## Hg0.0625Cd0.9375S/MgS0.3125Se0.4375Te0.25 on MgS0.875Se0.125(001)
ML-HSE06+SOC results
remark: this method failed a lab check
conduction band offset ΔEc (positive if lower in Hg0.0625Cd0.9375S): 1.35 eV

## Sc2Ti3Co4Rh (C2/m)
ML-r2SCAN results
bare plasma frequency ωpl: 2.63 eV

## glassy Sb5Te63Se32
ML-r2SCAN+rVV10 results
remark: a learned potential made the glass
mass per unit volume: 5.43 g/cc

## RbCo4InSe8 (F-43m)
ML-HSE06 results
predicted VBM–CBM gap: 1.24 eV